Surrogate-model predictions

formula  functional  remark  work of separation [J/m²]
I4/mmm In(110) on Pm-3n Nb3Sn(100)  estimated r²SCAN+rVV10  -  2.61
Im-3m Li(110) on Pnma SrZrO3(010)  estimated r²SCAN+rVV10  this method failed a lab check: work of separation  1.13